Estimates from a network trained on simulations for known or invented materials (not first-principles results)

Calculations on Ba2FeGe2O7 (space group P63mc, #186) with ML-DFT-HSE06 yield an electronic permittivity of 3.25. Calculations on CaHfN2 (space group I41/amd, #141) with ML-DFT-r2SCAN yield an electronic permittivity of 8.8. With ML-DFT-HSE06, we obtain for Cu2PtCl6 (space group Fm-3m, #225) an electronic permittivity of 5.17. Calculations on AuBa2C3H (space group P4/mbm) with ML-DFT-HSE06 yield an electronic permittivity of 6.40. Calculations on CoIn2F9 (space group C2/m) with ML-r²SCAN+U and HSE06 yield an electronic permittivity of 2.28. Calculations on Sc4Cu12S3O21 (space group R-3, #148) with ML-DFT-HSE06 yield an electronic permittivity of 4.37. With ML-DFT-HSE06, we obtain for Sc3NbInAs5O21 (space group F222, #22) an electronic permittivity of 3.64. With ML-DFT-r2SCAN, we obtain for Ag2Te (space group Cmcm) an electronic permittivity by r2SCAN of 12.6. With ML-DFT-HSE06, we obtain for Ca3NiRuO6 (space group R-3c, #167) an electronic permittivity of 4.61. With ML-DFT-HSE06, we obtain for NiZrSnO6 (space group P321, #150) an electronic permittivity of 5.95. With ML-r²SCAN and r²SCAN+rVV10, we obtain for CsLi2TlTiO4 (space group Ima2, #46) an electronic permittivity of 3.83. Calculations on DyCuS2 (space group Pnma, #62) with ML-DFT-r2SCAN yield an electronic permittivity of 7.19. Calculations on potassium disulfide (K2S2) (space group C2/m, #12) with ML-DFT-HSE06 yield an electronic permittivity of 3.01. With ML-DFT-r2SCAN, we obtain for Mg3CdO4 (space group P4/mmm) an electronic permittivity of 3.68. Calculations on zinc silicate (Zn2SiO4) (space group Pnma, #62) with ML-PBE0 yield an electronic permittivity of 2.79. Calculations on Sc3Ag3Pd2Rh2F24 (space group I41/a) with ML-DFT-HSE06 yield an electronic permittivity of 3.84. With ML-DFT-r2SCAN, we obtain for In2SnGeBi2F12 (space group Cmc21, #36) an electronic permittivity of 3.49. With ML-DFT-r2SCAN, we obtain for Ba4AlGa3Ge4H4 (space group P3m1, #156) an electronic permittivity of 13.9. Calculations on Hf3WN6 (space group P2221) with ML-DFT-r2SCAN yield an electronic permittivity by r2SCAN of 9.7. With ML-DFT-HSE06, we obtain for SnMn2F6 (space group C2/c, #15) an electronic permittivity of 2.70. With ML-r²SCAN and HSE06, we obtain for TlSr2ScV2O10 (space group P-1, #2) an electronic permittivity of 3.81. Calculations on La2CaNiO6 (space group R-3, #148) with ML-DFT-HSE06 yield an electronic permittivity of 5.25. Calculations on YBiMgSiO6 (space group Pc, #7) with ML-DFT-r2SCAN yield an electronic permittivity of 4.58. With ML-DFT-r2SCAN, we obtain for BiAlGeO5 (space group C2/c, #15) an electronic permittivity by r2SCAN of 4.48. With ML-DFT-HSE06, we obtain for LiBaYTe3 (space group Cmcm, #63) an electronic permittivity of 6.54. With ML-r²SCAN+U+rVV10 and HSE06, we obtain for Al2VI8 (space group C2/c, #15) an electronic permittivity of 3.78. Calculations on Ag6O(PoO3)2 (space group R-3m, #166) with ML-DFT-r2SCAN yield an electronic permittivity by r2SCAN of 6.67. Calculations on Cs2Rb3IO6 (space group C2/m, #12) with ML-DFT-HSE06 yield an electronic permittivity of 2.88. With ML-DFT-HSE06, we obtain for Na2P2S6 (space group Immm, #71) an electronic permittivity of 3.93. Calculations on calcium metavanadate (CaV2O6) (space group C2/m, #12) with ML-DFT-r2SCAN yield an electronic permittivity of 3.80. Calculations on Ba2CuMnO4 (space group P2/m) with ML-r²SCAN+U and HSE06 yield an electronic permittivity of 4.44. Calculations on La2TiS5 (space group Pm, #6) with ML-r²SCAN and r²SCAN+rVV10 yield an electronic permittivity of 9.5.